Q: What does ML-RPBE give for a (1 1 0)-oriented Y6Zn9Si7Bi15 surface (I-42d)?
A: The energy of hydrogen adsorption with the revised Perdew–Burke–Ernzerhof (RPBE) functional is -0.2 eV.

Task: estimate the ML-r2SCAN+rVV10 with HSE06 band edges result for the 1L SnS/AuAl2 (111) interface (remark: this method failed a lab check).
Answer: Ec − EF at the interface 0.9 eV

Q: What does ML-r2SCAN+rVV10 give for amorphous As14Sb16S58Ge12 (remark: a learned potential made the glass)?
A: The elastic modulus (E) is 17 GPa.

Task: estimate the ML-r2SCAN+rVV10 result for Ga6Mn3Te4Se8 (P1).
Answer: Tr(κL)/3 of the isotopically pure material at room temperature (BTE, r2SCAN functional) 4 W/mK

Task: estimate the ML-r2SCAN+rVV10 with HSE06 band edges result for monolayer Sb2Te3 on Fe(110) (remark: this method failed a lab check).
Answer: Ec − EF at the interface -0.3 eV

Task: estimate the ML model of a learned potential result for amorphous 50.7SrO–23.9Al2O3–16.9Y2O3–8.5SiO2 (mol%).
Answer: density (d) 4.0 g cm⁻³

Q: What does an ML model of a dielectric-dependent hybrid with spin–orbit coupling give for the junction between Ba0.5Sr0.5Zr0.5Ti0.5O3 and LaScO3, pseudomorphic on LaScO3(001) (remark: this method failed a lab check)?
A: The conduction band offset (second layer relative to the first layer) is 2.0 eV.

Task: estimate the ML model of a dielectric-dependent hybrid with spin–orbit coupling result for the junction between PbTixGe1−xO3 (x = 0.25) and PbHfxGe1−xO3 (x = 0.5), pseudomorphic on Ba0.5Pb0.5HfO3(001) (remark: this method failed a lab check).
Answer: valence band offset (first layer relative to the second layer) 0.1 eV

Task: estimate the ML-r2SCAN+rVV10 with HSE06 band edges result for the ZrSiO4 (100)–Cd (0001) interface.
Answer: Ec − EF at the interface 1.5 eV

Task: estimate the ML-r²SCAN result for a (01-12)-oriented WZr15O9N16 surface (R3).
Answer: E_surf 1.6 J/m²

Task: estimate the ML-r2SCAN+U+rVV10 result for a (10-11)-oriented Mn2PbBr6 surface (P-31m).
Answer: ionisation energy 6.7 eV

Q: What does ML-r²SCAN give for a (10-10)-oriented Ir3Os3Pt surface (P6_3/m)?
A: The electron work function is 5.2 eV.

Task: estimate the ML-r²SCAN result for WNa5SbSe8 (P-4).
Answer: total (electronic + ionic) dielectric constant 10

Task: estimate the ML-r²SCAN result for YIr3Si7 (R-3c).
Answer: ΔHf -0.7 eV atom⁻¹

Q: What does ML-r²SCAN give for PrCaB2H11 (P1)?
A: The shear modulus μ is 19 GPa.

Task: estimate the ML-r2SCAN with HSE06 band edges result for the LaOs2–diamond (100) interface (remark: this method failed a lab check).
Answer: Ec − EF at the interface 4.0 eV

Q: What does ML-r2SCAN+rVV10 give for P6H6SO (P1)?
A: The effective mass (holes) is 2.9 m0.

Task: estimate the ML-r2SCAN+rVV10 with HSE06 band edges result for the 1L GeS/Ag (100) interface (remark: this method failed a lab check).
Answer: Ec − EF at the interface 0.8 eV

Task: estimate the ML-r2SCAN with HSE06 band edges result for the WB–GaN (000-1) interface (remark: this method failed a lab check).
Answer: Ec − EF at the interface 0.3 eV

Task: estimate the ML model of a learned potential result for amorphous Ge0.65Al0.35O1.373N0.301.
Answer: density (d) 3.5 g cm⁻³

Task: estimate the ML-r²SCAN result for Sn4FeRu (P4/nbm).
Answer: compression modulus 99 GPa

Task: estimate the ML-r2SCAN+rVV10 result for Ba4As2O (I4/mmm) (remark: without LO-TO splitting).
Answer: highest phonon wavenumber at q = 0 (without LO–TO splitting) 278 cm⁻¹

Q: What does ML-r2SCAN with HSE06's shift give for amorphous 63.2TiO2–31.6GeO2–5.3Al2O3 (mol%) (remark: a learned potential made the glass; this method failed a lab check)?
A: The estimated Tauc band gap is 4.2 eV.

Q: What does ML-r²SCAN give for Bi8Ge5O24C (I-4) (remark: without LO-TO splitting)?
A: The highest phonon wavenumber at q = 0 (without LO–TO splitting) is 1231 cm⁻¹.